{"compound": "NaLaMgWO6", "space_group": "C2/m", "method": "ML-r2SCAN shifted to the HSE06 gap", "long-wavelength Δn": 0.03}
{"compound": "BaMgBe2F8", "space_group": "C2/m", "method": "ML-r2SCAN shifted to the HSE06 gap", "long-wavelength Δn": 0.009}
{"compound": "NiHf11O24", "space_group": "P2", "method": "ML-r2SCAN shifted to the HSE06 gap", "long-wavelength Δn": 0.14}
{"compound": "CsNaIn2Br8", "space_group": "I-4", "method": "ML-r2SCAN+rVV10 shifted to the HSE06 gap", "long-wavelength Δn": 0.015}